Y6HfTaTiN5 [P21/m] / ML-r2SCAN meta-GGA / small-sphere absorption in water over the 400–700 nm range 22.2 μm²/μm³
Bi2HfIn4 [#2] / ML-r²SCAN+rVV10 / small-sphere absorption in water over the 400–700 nm range 10.0 μm²/μm³
Sc5ZrAl6 [Immm] / ML-r2SCAN meta-GGA / small-sphere absorption in water over the 400–700 nm range 13.3 μm²/μm³
GaNi2As [#59] / ML-r2SCAN meta-GGA / small-sphere absorption in water over the 400–700 nm range 18.5 μm²/μm³
AlTiY2N [#123] / ML-r2SCAN meta-GGA / small-sphere absorption in water over the 400–700 nm range 14.8 μm²/μm³
MnNi3Ga [Immm] / ML-r2SCAN meta-GGA / small-sphere absorption in water over the 400–700 nm range 17.4 μm²/μm³
Sc2Se5MgSi2 [#127] / ML-r2SCAN meta-GGA / small-sphere absorption in water over the 400–700 nm range 10.3 μm²/μm³
Co4Ni2TeAs3S2 [Immm] / ML-r2SCAN meta-GGA / small-sphere absorption in water over the 400–700 nm range 16.6 μm²/μm³
LaPtNb2 [Cmcm] / ML-r2SCAN meta-GGA / small-sphere absorption in water over the 400–700 nm range 13.3 μm²/μm³
Sb5Sr3Cl [#193] / ML-r2SCAN meta-GGA / small-sphere absorption in water over the 400–700 nm range 17.5 μm²/μm³
Cu2PtMg6 [#13] / ML-r2SCAN meta-GGA / small-sphere absorption in water over the 400–700 nm range 14.1 μm²/μm³
Al6AuMg [#38] / ML-r2SCAN meta-GGA / small-sphere absorption in water over the 400–700 nm range 5.38 μm²/μm³
Cu3NiCa3Ge2 [#189] / ML-r2SCAN meta-GGA / small-sphere absorption in water over the 400–700 nm range 22.6 μm²/μm³
Ir2Zn4Zr3 [#12] / ML-r2SCAN meta-GGA / small-sphere absorption in water over the 400–700 nm range 14.0 μm²/μm³
Y6AsMn2S2 [#14] / ML-r2SCAN meta-GGA / small-sphere absorption in water over the 400–700 nm range 20.4 μm²/μm³
AlCu2Ca [#166] / ML-r2SCAN meta-GGA / small-sphere absorption in water over the 400–700 nm range 40.0 μm²/μm³
Sc8PtZn2 [C2/m] / ML-r2SCAN meta-GGA / small-sphere absorption in water over the 400–700 nm range 19.9 μm²/μm³
Ga4ZnNi3Ti2 [#115] / ML-r2SCAN meta-GGA / small-sphere absorption in water over the 400–700 nm range 15.2 μm²/μm³
W4Rh [#68] / ML-r2SCAN meta-GGA / small-sphere absorption in water over the 400–700 nm range 9.7 μm²/μm³
YSn6Cu5 [Cmmm] / ML-r2SCAN meta-GGA / small-sphere absorption in water over the 400–700 nm range 12.4 μm²/μm³
AuCuSr2As2 [#187] / ML-r2SCAN meta-GGA / small-sphere absorption in water over the 400–700 nm range 10.1 μm²/μm³
PdZn4MnZrHf [#123] / ML-r2SCAN meta-GGA / small-sphere absorption in water over the 400–700 nm range 15.9 μm²/μm³
Ir3MoZr2 [#65] / ML-r2SCAN meta-GGA / small-sphere absorption in water over the 400–700 nm range 9.4 μm²/μm³
ZnScGe6 [#65] / ML-r2SCAN meta-GGA / small-sphere absorption in water over the 400–700 nm range 9.2 μm²/μm³
IrPd3La [#140] / ML-r2SCAN meta-GGA / small-sphere absorption in water over the 400–700 nm range 13.7 μm²/μm³
Mg6LuY2 [#191] / ML-r2SCAN meta-GGA / small-sphere absorption in water over the 400–700 nm range 23.8 μm²/μm³
AuCa2Ge2 [#12] / ML-r2SCAN meta-GGA / small-sphere absorption in water over the 400–700 nm range 12.5 μm²/μm³
VPtAg2 [P4/mmm] / ML-r2SCAN meta-GGA / small-sphere absorption in water over the 400–700 nm range 15.5 μm²/μm³
Bi2AuSr [#63] / ML-r²SCAN+rVV10 / small-sphere absorption in water over the 400–700 nm range 16.3 μm²/μm³
Al4Ni2Sc3 [#166] / ML-r2SCAN meta-GGA / small-sphere absorption in water over the 400–700 nm range 17.5 μm²/μm³
Y6Sb5Se [#12] / ML-r²SCAN+rVV10 / small-sphere absorption in water over the 400–700 nm range 11.6 μm²/μm³
Sr2Ir4Ga3Si [P-4m2] / ML-r2SCAN meta-GGA / small-sphere absorption in water over the 400–700 nm range 16.7 μm²/μm³